Provenance: each value below was estimated by a machine-learned model emulating the named method, and none was calculated or measured. Some random noise has been added.

The value we adopt for the ML-estimated r2SCAN+rVV10 work of adhesion (energy per area to part the interface into relaxed surfaces, leaving the impurity where the energy is lower) of TiAl(101) on BeAl2O4(101) (olivine type) with 3.5e14 atoms/cm² of chlorine trapped beneath the film (remark: this method failed a lab check: a work of adhesion's change between two substrates) is about 0.58 J/m2.
In ML-estimated HSE, the complex binding energy (isolated defects minus complex) for neutral defects associated with a Nb–Al defect pair (Nb$_{\mathrm{Ge}}$–Al$_{\mathrm{Ge}}$) in α-germanium is 0.36 eV.
If ML-estimated HSE is used for the vacancy–Al complex (Vac_{Si}–Al_{i}) in zinc-blende SiGe (modeled as an ordered alloy), the resulting complex binding energy for neutral defects (> 0 is attractive) is 4.5 eV.
Evaluating the work of separation (relaxed, with the impurity staying on whichever surface gives the lower energy) for the Sn(100)/Mo2N(101) (anti-anatase type) interface after the addition of 1.25 ML of carbon (remark: this method has passed no lab check, and failed one on pairs that react) with ML-estimated r2SCAN+rVV10 gives 0.5 J/m2.
With the ML-estimated r²SCAN functional, the dopant segregation energy (best interface site relative to the semiconductor interior, negative if the interface is preferred) for a substitutional beryllium atom at the interface of Nb on Si(001) (remark: an idealized interface) works out to -2.5 eV.
Within the ML-estimated HSE approximation, the association energy (isolated defects minus complex) for neutral defects for a Sn atom occupying a Si lattice site adjacent to an interstitial Hf atom in alpha-quartz SiO$_2$ takes the value about 5.0 eV.
At the ML-estimated r²SCAN level, the bulk-to-interface transfer energy (dopant energy at the best interface site minus that in the semiconductor) for the titanium interstitial where PtGe2 meets Si(110) (remark: an idealized interface) is -2.3 eV.
The short answer is that the ML-estimated r²SCAN separation energy per unit area (after relaxation, impurity kept on the side that minimizes the energy) for the Sn(100)-on-Mo2B(101) (CuAl2 type) interface carrying 5.8e14 manganese atoms per square centimetre (remark: not checked against measurements) is 2.81 J/m2.
Our ML-estimated r²SCAN estimate of the relaxed work of separation (cost per unit area of detaching the film, with the impurity on the more favourable face) for a layer of Ir(111) on a substrate of ZrO2(-111) (baddeleyite structure) with carbon at 0.29 monolayer coverage sandwiched between them (remark: not checked against measurements) is 0.6 J/m2.
